Surrogate-model predictions

rhombohedral NdAlO3(01-12) on top of orthorhombic MoO3(100); ML-predicted r2SCAN+rVV10; work of separation: 1.2 J/m²
cubic LaSb(100) on top of hexagonal MoS2(0001); ML-predicted r2SCAN+rVV10 (remark: this method failed a lab check: work of separation); work of separation: 0.4 J/m²
Ag(001)/YB6(111); ML-predicted r2SCAN+rVV10 (remark: this method has passed no lab check, and failed one on pairs that react); work of separation: 1.5 J/m²
P63/mmc AlTi4N3(0001) on F-43m GaP(111)B; ML-predicted r2SCAN+rVV10 (remark: this method failed a lab check: work of separation); work of separation: 3.9 J/m²
Pm-3m ScPt(110) on Fm-3m LiBr(110); ML-predicted r2SCAN+rVV10 (remark: this method failed a lab check: work of separation); work of separation: 0.6 J/m²
tetragonal CuGaS2(110) on top of cubic CdSe(110); ML-predicted r2SCAN+rVV10; work of separation: 0.4 J/m²
trigonal ZrTe2(0001) on top of cubic CoAl(111); ML-predicted r2SCAN+rVV10; work of separation: 2.4 J/m²
cubic CsPbF3(110) on top of rhombohedral LiCoO2(0001); ML-predicted r2SCAN+rVV10; work of separation: 0.5 J/m²
full-Heusler Co2FeSi(110) on top of Th3P4-type Th3Sb4(110); ML-predicted r2SCAN+rVV10 (remark: this method failed a lab check: work of separation); work of separation: 2.2 J/m²
hexagonal close-packed Lu(10-10) on top of tetragonal Ag2BaGeS4(100); ML-predicted r2SCAN+rVV10 (remark: this method failed a lab check: work of separation); work of separation: 2.7 J/m²
monoclinic Ni3Sn4(20-1) on top of trigonal TiSe2(0001); ML-predicted r2SCAN+rVV10; work of separation: 0.8 J/m²
CsCl-type TiRe(100) on top of tetragonal Mn2Au(001); ML-predicted r2SCAN+rVV10; work of separation: 4.4 J/m²
orthorhombic Si2N2O(110) on top of tetragonal Ba2OTe(001); ML-predicted r2SCAN+rVV10; work of separation: 1.7 J/m²
α-Ti3AlC2(0001) on top of tetragonal MnIr(110); ML-predicted r2SCAN+rVV10; work of separation: 5 J/m²
hexagonal VP(10-10) on top of cubic NaCl(100); ML-predicted r2SCAN+rVV10 (remark: this method failed a lab check: work of separation); work of separation: 0.2 J/m²
TiAl(101)/TaSi2(0001); ML-predicted r2SCAN+rVV10 (remark: this method has passed no lab check, and failed one on pairs that react); work of separation: 4.3 J/m²
tetragonal TiSb2(101) on top of face-centered cubic Rh(100); ML-predicted r2SCAN+rVV10; work of separation: 3.9 J/m²
hexagonal YB2(10-11) on top of hexagonal TiSe(10-10); ML-predicted r2SCAN+rVV10; work of separation: 1.7 J/m²
La(001)/Sr2TiO4(001); ML-predicted r2SCAN+rVV10 (remark: this method failed a lab check: a work of adhesion's change between two substrates); work of separation: 1.2 J/m²
NiAl(110)/Y2SiO5(−111); ML-predicted r2SCAN+rVV10 (remark: this method failed a lab check: a work of adhesion's change between two substrates); work of separation: 1.3 J/m²
tetragonal Ba2HfS4(001) on top of α-GaGeTe(0001); ML-predicted r2SCAN+rVV10; work of separation: 0.3 J/m²
hexagonal NbB2(10-11) on top of chalcopyrite-type ZnSnSb2(110); ML-predicted r2SCAN+rVV10 (remark: this method failed a lab check: work of separation); work of separation: 1.3 J/m²
hexagonal Be(0001) on top of tetragonal Ba2ZrO4(001); ML-predicted r2SCAN+rVV10 (remark: this method failed a lab check: work of separation); work of separation: 0.7 J/m²
cubic Cu3Au(110) on top of spinel MgSc2S4(110); ML-predicted r2SCAN+rVV10 (remark: this method failed a lab check: work of separation); work of separation: 1.3 J/m²
hexagonal Nb2GaC(0001) on top of hexagonal ScB2(10-11); ML-predicted r2SCAN+rVV10; work of separation: 4.1 J/m²
monoclinic MnPS3(001) on top of wurtzite-stannite Cu2CdSiS4(110); ML-predicted r2SCAN+rVV10; work of separation: 0.3 J/m²
cubic CoSi(100) on top of rhombohedral RbSmSe2(0001); ML-predicted r2SCAN+rVV10 (remark: this method failed a lab check: work of separation); work of separation: 0.4 J/m²
Pm-3m VTc(100) on Fd-3m PrPt2(111); ML-predicted r2SCAN+rVV10; work of separation: 3.8 J/m²
C49 ZrSi2(021) on top of rock-salt NbN(100); ML-predicted r2SCAN+rVV10; work of separation: 1.9 J/m²
cubic TmAu(110) on top of orthorhombic Si2N2O(010); ML-predicted r2SCAN+rVV10 (remark: this method failed a lab check: work of separation); work of separation: 2.8 J/m²
cubic LuMg(110) on top of cubic SnF3(110); ML-predicted r2SCAN+rVV10 (remark: this method failed a lab check: work of separation); work of separation: 3.5 J/m²
I4/mcm Ta5Si3(101) on I4/mmm NbPd3(112); ML-predicted r2SCAN+rVV10; work of separation: 4.2 J/m²